# Surrogate-model predictions for materials that may not exist

[ML-r2SCAN+rVV10] cubic Co2MnSi(110)/rhombohedral Bi2Se3(0001) interface (remark: this method failed a lab check): work of separation (WoS) = 1.3 J m-2
[ML-r2SCAN+rVV10] cubic Laves phase YRh2(100)/orthorhombic Cu2GeTe3(010) interface (remark: this method failed a lab check): work of separation (WoS) = 2.3 J m-2
[ML-r2SCAN+rVV10] spinel MgSc2S4(100)/tetragonal CuGaSe2(101) interface, lattice match 2 (remark: this method failed a lab check): work of separation (WoS) = 0.8 J m-2
[ML-r2SCAN+rVV10] cubic Laves phase ScNi2(110)/hexagonal WC(10-10) interface (remark: this method failed a lab check): work of separation (WoS) = 4.5 J m-2
[ML-r2SCAN+rVV10] hexagonal MnAs(10-10)/MAX-phase V2GaC(0001) interface (remark: this method failed a lab check): work of separation (WoS) = 3.3 J m-2
[ML-r2SCAN+rVV10] face-centered cubic Ag(111)/rhombohedral Sb2TeSe2(0001) interface (remark: this method failed a lab check): work of separation (WoS) = 0.7 J m-2
[ML-r2SCAN+rVV10] P3121 BeF2(10-11) on I-42d CuGaS2(110), fit 2 (remark: this method failed a lab check): work of separation (WoS) = 0.5 J m-2
[ML-r2SCAN+rVV10] rutile-type RuO2(101)/fcc Cu(100) interface, lattice match 4 (remark: this method failed a lab check): work of separation (WoS) = 1.9 J m-2
[ML-r2SCAN+rVV10] hexagonal NiSb(10-11)/cubic InP(110) interface (remark: this method failed a lab check): work of separation (WoS) = 1.6 J m-2
[ML-r2SCAN+rVV10] rock-salt NiO(100)/hexagonal MoSe2(0001) interface (remark: this method failed a lab check): work of separation (WoS) = 0.6 J m-2
[ML-r2SCAN+rVV10] monoclinic PbTi3O7(001)/cubic ScN(100) interface (remark: this method failed a lab check): work of separation (WoS) = 1.4 J m-2
[ML-r2SCAN+rVV10] hexagonal CrSb(10-10)/hexagonal WS2(0001) interface (remark: this method failed a lab check): work of separation (WoS) = 0.2 J m-2
[ML-r2SCAN+rVV10] P42/m PdS(001) on Immm Na2PtO2(011) (remark: this method failed a lab check): work of separation (WoS) = 0.9 J m-2
[ML-r2SCAN+rVV10] hexagonal MnAs(10-10)/hexagonal Hf(0001) interface (remark: this method failed a lab check): work of separation (WoS) = 3.1 J m-2
[ML-r2SCAN+rVV10] cubic Nb3Al2C(100)/hexagonal Ru(0001) interface (remark: this method failed a lab check): work of separation (WoS) = 4.5 J m-2
[ML-r2SCAN+rVV10] TiSi2(001) (Cmcm)/cubic Cu3NbS4(110) interface (remark: this method failed a lab check): work of separation (WoS) = 1.2 J m-2